Task: estimate the ML-r²SCAN+rVV10 on a learned potential's paths result for S diffusing interstitially in MnZn₂S₃ (Cc) (path: the easiest).
Answer: migration barrier 0.51 eV

Task: estimate the ML-r²SCAN on a learned potential's paths result for Ti vacancy hopping in SnIn₂TiN₄ (I4̄2m) (ion charge: 2, path: the easiest).
Answer: migration barrier 2.99 eV

Q: What does ML-HSE06 on a learned potential's paths give for N vacancy hopping in HfCoYN₃ (C2/m) (ion charge: -3, path: the easiest)?
A: The migration barrier is 1.78 eV.

Task: estimate the ML-r²SCAN on a learned potential's paths result for Ni migration by the vacancy mechanism in Ni3Sn4 (C2/m) (path: the easiest).
Answer: migration barrier 1.23 eV